Task: estimate the ML-DFT-r2SCAN result for La4GaSi6Ni8Sn (0001) (P3m1, no. 156).
Answer: surface energy γ 1.32 J m-2

Q: What does ML-DFT-r2SCAN give for Zr2AgZn16 (01-12) (R3m, no. 160)?
A: The surface energy γ is 1.34 J m-2.

Q: What does ML-r2SCAN+rVV10 with HSE06 band edges give for Fd-3m Co3O4(100) on Pnma Bi2S3(100), fit 2?
A: The valence band discontinuity ΔEv (positive if higher in the film) is -0.56 eV.

Task: estimate the ML-DFT-r2SCAN result for a dilute Sc solute in Cr (Im-3m).
Answer: E_sol relative to the pure solute element 1.50 eV

Task: estimate the ML-DFT-r2SCAN result for a V_Ag (q = 0) center in AgDyO2 (R-3m, no. 166) (Ag-rich).
Answer: energy of formation 2.00 eV

Q: What does ML-DFT-r2SCAN give for Hf4ZnGaC2 (P-6m2, no. 187)?
A: The incompressibility is 141 GPa.

Task: estimate the ML-r2SCAN+rVV10 result for a-Ag21S24Se43Si12 (remark: a learned potential made the glass).
Answer: Young's modulus 25.2 GPa

Task: estimate the ML-r2SCAN+rVV10 result for a-H0.55B0.29Si0.16 (density 2.020 g/cm³) (remark: a learned potential made the glass).
Answer: formation energy relative to the pure elements 0.13 eV per atom